Surrogate-model predictions

surrogate r²SCAN+rVV10 run on Pnma Ca2Ge(001) on Pna21 BeSiN2(010) finished: W_sep = 1.4 J/m²